Estimates, from a fitted model

Columns: ML-estimated band gap [eV]; ML-estimated bulk modulus B [GPa]; ML-estimated volume per atom [Å³]
SrGa2GeSe2S8, 2.5 27.6 24.2
Cd0.98Hg0.02S, 2.3 60 25.1
scandium sesquiselenide, 1.5 56 23.9
Si3Na18C6S3N4O9, 3.7 37.0 15.42
As₁.₉₈B₀.₀₂S₃, 2.5 13.8 23.9
Li2Zn(SnS3)2, 2.9 34.5 22.3
EuSiHgS4, 2.5 43.3 23.6
Sr₂TlGaO₄, 3.2 81 16.34
P₀.₈₅Ir₀.₁₅ (I4/mmm), 0.55 138 16.35
Sb₀.₁₅Bi₀.₈₅SeBr, 1.6 24.6 29.0
RbNbW2O7, 1.1 148 13.03
Sn0.8W0.2O0.28Se1.72, 1.2 31.9 25.3
Cs4Sc2MnCl12, 4.3 23.4 29.2
K₂CaO₂ (P1̄), 4.2 49.0 18.93
CsZnH2S2BrO6 (P2/c), 5.6 22.7 16.45
TaRuS4, 0.65 59 18.22
NbTl₃Te₄, 1.1 21.0 34.2
TlTe2, 0.55 23.9 33.4
CaPt0.1Ir0.9O3, 0.25 175 11.42
Sr₂MgCu₂(NO)₂, 1.5 100 13.46
Li₀.₁₇Na₀.₈₃Se₂As, 1.7 21.9 25.1
K₂.₈₈Na₀.₁₂YbS₃O₁₂, 3.3 34.2 15.05
Zr₀.₉₅Ge₀.₀₅Se₃, 1.1 40.4 23.8
Cr₀.₀₂In₁.₉₈S₃, 2.1 59 23.2